According to ML-r2SCAN+rVV10, non-crystalline Ta$_{0.51}$La$_{0.25}$Ti$_{0.24}$O$_{2.13}$ (remark: a learned potential made the glass) has a formation energy per atom (E$_{form}$) of -3.3 eV per atom.
At the ML-r2SCAN with HSE06's shift level, amorphous Ge49P16Te20Se15 (remark: a learned potential made the glass; this method failed a lab check) shows an estimated band gap energy by the Tauc method of 0.4 eV.
At the ML-r2SCAN+rVV10 level, C16H34Si6O4P2 in P-1 shows a formation enthalpy of -0.4 eV per atom.
According to ML-r2SCAN meta-GGA, paired Fe-on-Sr and Sr-on-Fe antisites in trigonal Sr$_{2}$Fe$_{3}$Al$_{9}$ in P3m1 (charge: 0) has a formation energy of a pair of neighbouring anti-site defects of 3.0 eV.